{"formula": "SrFeO2 (30-31) surface", "sg": "P63/mmc", "xc": "ML-r²SCAN+U", "ionization energy [eV]": 2.94}
{"formula": "TaAs2(20-1) [C2/m] on a KTaO3(110) [Pm-3m] substrate", "xc": "ML-r²SCAN+rVV10", "remark": "this method failed a lab check", "work of separation [J/m²]": 0.79}
{"formula": "aluminium", "sg": "P63/mmc", "case": "Au at infinite dilution", "xc": "ML-r²SCAN", "heat of solution from its element [eV]": -0.35}
{"formula": "Ag2Fe4S7", "sg": "Pnn2", "case": "interstitial Fe, in the growth that favours it most", "xc": "ML-r²SCAN+rVV10 with HSE06 band edges", "remark": "further charges may be stable", "formation energy with Fermi level in mid gap [eV]": 1.41}
{"formula": "Nb6C5(021) [C2/m] on a CaMg2As2(0001) [P-3m1] substrate, coincidence cell 2", "xc": "ML-r²SCAN+rVV10", "remark": "this method failed a lab check", "work of separation [J/m²]": 1.70}
{"formula": "TiNi2Pd", "sg": "P-6", "xc": "ML-r²SCAN", "formation energy [eV per atom]": -0.47}
{"formula": "ScSn6Mg2", "sg": "P-62m", "xc": "ML-r²SCAN+rVV10", "plasma frequency [eV]": 4.96}
{"formula": "C40Na28Hf2NiO6", "sg": "P-1", "xc": "ML-r²SCAN+rVV10", "predicted band gap [eV]": 0.87}
{"formula": "Fm-3m ThP(100) on R-3m CuGaO2(01-12)", "xc": "ML-r²SCAN+rVV10 with HSE06 band edges", "remark": "this method failed a lab check", "electron barrier [eV]": 0.47}
{"formula": "Hf2PdNi3Al2", "sg": "R3m", "xc": "ML-r²SCAN", "formation energy [eV per atom]": -0.67}
{"formula": "KNpH2Cl8", "sg": "P-1", "xc": "ML-r²SCAN+rVV10", "electron effective mass [electron masses]": 19.2}
{"formula": "a-Sc2O3-GeO2 (molar ratio 38.9:61.1)", "xc": "ML-r²SCAN", "remark": "a learned potential made the glass", "formation energy [eV/atom]": -2.88}
{"formula": "RuRh2Pt3", "sg": "P21/m", "xc": "ML-r²SCAN", "formation energy [eV per atom]": -0.02}
{"formula": "bilayer of ScS3", "xc": "ML-r²SCAN+rVV10", "remark": "this method failed a lab check", "work of separation [J/m²]": 0.339}
{"formula": "C7H16B9N", "sg": "Cc", "xc": "ML-r²SCAN", "mean lattice thermal conductivity with one isotope of each element at 300 K by the Boltzmann equation in r2SCAN [W/(m K)]": 1.65}
{"formula": "CaLu2S4 (101) surface", "sg": "Pnma", "xc": "an ML model of the study of adsorption in HSE06+D4 (starting from r²SCAN's structures)", "adsorption energy of CO by HSE06+D4 [eV]": -0.72}
{"formula": "CdCaGaF7 (10-2) surface", "sg": "P21/c", "xc": "ML-r²SCAN", "ionization energy [eV]": 8.78}
{"formula": "Ag2CdSiTeSe3", "sg": "Cm", "case": "Ag on Se's site, in the growth that favours it most", "xc": "ML-r²SCAN+rVV10 with HSE06 band edges", "remark": "further charges may be stable", "formation energy with Fermi level in mid gap [eV]": 1.30}
{"formula": "a-Te49Si34Se17", "xc": "ML-r²SCAN with HSE06's shift", "remark": "a learned potential made the glass; this method failed a lab check", "predicted Tauc gap [eV]": 1.39}
{"formula": "BaY2MnS5", "sg": "I4/mcm", "xc": "ML-r²SCAN+D4", "bulk modulus [GPa]": 66}
{"formula": "LaZn4 on AlGaAs2(110)", "xc": "ML-r²SCAN", "interface energy [J/m²]": 0.02}
{"formula": "EuYMn2B2", "sg": "P2", "xc": "ML-r²SCAN", "shear modulus [GPa]": 44.1}
{"formula": "Sn2OF2", "sg": "C2/m", "xc": "ML-G0W0 with spin-orbit coupling", "predicted band gap [eV]": 4.00}
{"formula": "K(110) [Im-3m]/LuNbO4(010) [C2/c]", "xc": "ML-r²SCAN+rVV10 with HSE06 band edges", "remark": "this method failed a lab check", "electron barrier [eV]": 0.32}